Surrogate-model predictions

When cubic Co2MnSn(110) grown on cubic V(110) is calculated with estimated r2SCAN+rVV10, the work of separation is 5.18 J m⁻². When cubic ZrC(100) grown on orthorhombic Si2CN4(100) is calculated with estimated r2SCAN+rVV10 (remark: this method failed a lab check: work of separation), the work of separation is 2.09 J m⁻². When cubic SrMg(111) grown on tetragonal Sr2Nb5O9(001) is calculated with estimated r2SCAN+rVV10, the work of separation is 1.72 J m⁻². We ran estimated r2SCAN+rVV10 on orthorhombic TiSi(110) grown on hexagonal Mn5Ge3(10-10) and found that its work of separation is 2.56 J m⁻². When cubic LaMg(111) grown on orthorhombic WTe2(001) is calculated with estimated r2SCAN+rVV10, the work of separation is 1.28 J m⁻². We ran estimated r2SCAN+rVV10 on P42/mnm CrO2(110) on Pnma Ca2Si(011) (remark: this method failed a lab check: work of separation) and found that its work of separation is 2.8 J m⁻². We ran estimated r2SCAN+rVV10 on cubic KF(100) grown on cubic Rb2TeCl6(100) and found that its work of separation is 0.18 J m⁻². We ran estimated r2SCAN+rVV10 on W(111) [Im-3m] grown on tetragonal Pr2O2Te(103) (remark: this method failed a lab check: work of separation) and found that its work of separation is 1.97 J m⁻². When cubic TiTc(100) grown on hexagonal Sc2O2S(0001) is calculated with estimated r2SCAN+rVV10 (remark: this method failed a lab check: work of separation), the work of separation is 1.9 J m⁻². When P63/mmc Nb2AlC(0001) on Fm-3m Co2MnSi(111) is calculated with estimated r2SCAN+rVV10, the work of separation is 5.05 J m⁻². We ran estimated r2SCAN+rVV10 on hexagonal NiAs(10-10) grown on cubic TmTl(111) and found that its work of separation is 2.49 J m⁻². When tetragonal IrO2(101) grown on cubic YSb(100) is calculated with estimated r2SCAN+rVV10, the work of separation is 2.46 J m⁻². When W(100) [Im-3m] grown on cubic Pd3Sn(100) is calculated with estimated r2SCAN+rVV10, the work of separation is 4.67 J m⁻². When cubic Ti2C(111) grown on orthorhombic Ag3Sn(100) is calculated with estimated r2SCAN+rVV10, the work of separation is 3.52 J m⁻². When hexagonal Ru(10-10) grown on hexagonal ScB2(11-20) is calculated with estimated r2SCAN+rVV10, the work of separation is 4.63 J m⁻². When tetragonal Gd2BiO2(001) grown on hexagonal Hf5Si3(10-10) is calculated with estimated r2SCAN+rVV10, the work of separation is 2.84 J m⁻². We ran estimated r2SCAN+rVV10 on Y(0001) deposited on molybdenum disilicide-type MoSi2(001) (remark: this method has passed no lab check, and failed one on pairs that react) and found that its work of separation is 3.8 J m⁻². When hexagonal MoN(11-20) grown on cubic ScAl3(111) is calculated with estimated r2SCAN+rVV10, the work of separation is 3.56 J m⁻². When tetragonal Gd2BiO2(101) grown on hexagonal MoP(10-10) is calculated with estimated r2SCAN+rVV10, the work of separation is 1.31 J m⁻². We ran estimated r2SCAN+rVV10 on CuZn(110) deposited on MnP-type NiSi(210) (remark: this method has passed no lab check, and failed one on pairs that react) and found that its work of separation is 2.78 J m⁻². When hexagonal YSi2(10-11) grown on hexagonal LaGa2(0001) is calculated with estimated r2SCAN+rVV10, the work of separation is 2.06 J m⁻². When hexagonal Co(0001) grown on cubic RhSi(111) is calculated with estimated r2SCAN+rVV10, the work of separation is 3.66 J m⁻². When tetragonal CuAu(001) grown on orthorhombic Zn2SnO4(010) [spinel (110)] is calculated with estimated r2SCAN+rVV10 (remark: this method failed a lab check: work of separation), the work of separation is 2.47 J m⁻². When Pbam Ru5Si3(010) on P63/mmc Mg(0001) is calculated with estimated r2SCAN+rVV10, the work of separation is 2.81 J m⁻². When cubic MgAl2O4(100) grown on rhombohedral MoS2(0001) is calculated with estimated r2SCAN+rVV10, the work of separation is 0.27 J m⁻². When tetragonal MgH2(100) grown on cubic AgBr(100) is calculated with estimated r2SCAN+rVV10, the work of separation is 0.43 J m⁻². We ran estimated r2SCAN+rVV10 on hexagonal ScTe(10-13) grown on cubic Ca(111) and found that its work of separation is 1.22 J m⁻². We ran estimated r2SCAN+rVV10 on tetragonal V8N(100) grown on monoclinic Nb2Se3(10-1) and found that its work of separation is 2.77 J m⁻². We ran estimated r2SCAN+rVV10 on Cd(0001) deposited on CuAl2-type Mo2B(101) (remark: this method has passed no lab check, and failed one on pairs that react) and found that its work of separation is 2.4 J m⁻². When La(111) deposited on BN(0001) (layered boron nitride type) is calculated with estimated r2SCAN+rVV10 (remark: this method failed its lab check), the work of separation is 0.33 J m⁻². When Im-3m Mo(111) on Pm-3m PrMg(100) is calculated with estimated r2SCAN+rVV10, the work of separation is 3.25 J m⁻². We ran estimated r2SCAN+rVV10 on tetragonal CoPt(001) grown on cubic CoSi(110) and found that its work of separation is 3.93 J m⁻².